Estimated by a model fitted to DFT

ML-predicted r2SCAN+rVV10 gives the Ni<sub>2</sub>B (112)–TiN (001) interface (remark: this method has passed no lab check, and failed one on pairs that react) a work of separation of 2.4 J/m^2.
ML-predicted r2SCAN+rVV10 gives I41/amd Mo2N(101) on R-3 Pd20Te7(11-20) a work of separation of 4.1 J/m^2.
ML-predicted r2SCAN+rVV10 gives a P4/mmm FePt (100)/Pm-3m PrHg (110) junction a work of separation of 3.6 J/m^2.
ML-predicted r2SCAN+rVV10 gives a R-3c Cr<sub>2</sub>O<sub>3</sub> (01-12)/P6<sub>3</sub>/mmc WS<sub>2</sub> (0001) junction a work of separation of 0.4 J/m^2.
ML-predicted r2SCAN+rVV10 predicts that a Fd-3m YNi<sub>2</sub> (111)/Fm-3m ZrO<sub>2</sub> (110) junction (remark: this method failed a lab check: work of separation) has a work of separation of 2.3 J/m^2.
ML-predicted r2SCAN+rVV10 gives a Fm-3m Pb (111)/P-3m1 MgCl<sub>2</sub> (0001) junction (remark: this method failed a lab check: work of separation) a work of separation of 0.2 J/m^2.
ML-predicted r2SCAN+rVV10 gives the Sn-terminated CaSnO<sub>3</sub> (010)–Cu<sub>3</sub>Au (111) interface (remark: this method failed a lab check: a work of adhesion's change between two substrates) a work of separation of 1.4 J/m^2.
ML-predicted r2SCAN+rVV10 predicts that Pbam Y4C5(010) on Cmmm Ta5B6(010) has a work of separation of 3.7 J/m^2.
ML-predicted r2SCAN+rVV10 gives a P6<sub>3</sub>/mmc NiAs (10-11)/R-3m PtTe (0001) junction a work of separation of 1.2 J/m^2.
ML-predicted r2SCAN+rVV10 gives Fm-3m Ni(111) on P21/c As2Se3(010) (remark: this method failed a lab check: work of separation) a work of separation of 1.9 J/m^2.
ML-predicted r2SCAN+rVV10 predicts that a Pnma Nb<sub>2</sub>C (011)/Pm-3m SrTl (110) junction has a work of separation of 1.8 J/m^2.
ML-predicted r2SCAN+rVV10 gives an Im-3m W (111)/Fm-3m ThO<sub>2</sub> (111) junction (remark: this method failed a lab check: work of separation) a work of separation of 1.6 J/m^2.
ML-predicted r2SCAN+rVV10 gives a P4/nmm AgLaOS (001)/Pbca ZnSb (010) junction a work of separation of 1 J/m^2.
ML-predicted r2SCAN+rVV10 gives a Fm-3m PbTe (100)/R-3m Ca<sub>2</sub>AsI (10-14) junction a work of separation of 0.9 J/m^2.
ML-predicted r2SCAN+rVV10 predicts that a P6<sub>4</sub>22 TaSi<sub>2</sub> (10-10)/Fm-3m KBr (110) junction (remark: this method failed a lab check: work of separation) has a work of separation of 1 J/m^2.
ML-predicted r2SCAN+rVV10 gives a P4<sub>2</sub>/mnm IrO<sub>2</sub> (100)/Cmcm FeAl<sub>6</sub> (100) junction a work of separation of 4.7 J/m^2.
ML-predicted r2SCAN+rVV10 gives C2/c SrAl4O7(100) on Fdd2 PdF4(010) a work of separation of 1.7 J/m^2.
ML-predicted r2SCAN+rVV10 predicts that a P6<sub>2</sub>22 TaGe<sub>2</sub> (0001)/P6/mmm YGa<sub>2</sub> (11-20) junction has a work of separation of 2.8 J/m^2.
ML-predicted r2SCAN+rVV10 gives an Im-3m W (110)/P-3m1 SrZn<sub>2</sub>P<sub>2</sub> (0001) junction (remark: this method failed a lab check: work of separation) a work of separation of 2.5 J/m^2.
ML-predicted r2SCAN+rVV10 gives an I4<sub>1</sub>md NbP (001)/Cmcm Hf<sub>3</sub>AlN (001) junction a work of separation of 3.9 J/m^2.
ML-predicted r2SCAN+rVV10 predicts that a Pm-3m CsBr (110)/Ibam Na<sub>3</sub>AgO<sub>2</sub> (110) junction has a work of separation of 0.6 J/m^2.
ML-predicted r2SCAN+rVV10 predicts that a P4<sub>2</sub>/mnm MoO<sub>2</sub> (100)/Pm-3n V<sub>3</sub>Sn (110) junction has a work of separation of 4.2 J/m^2.